Calculated results with some random noise added

With approximate HSE06, we obtain for B on Al's site next to Si on Al's site in wurtzite AlN [P63mc] a binding energy (positive if they attract) (Fermi level at the conduction band's bottom) of 0.84 eV.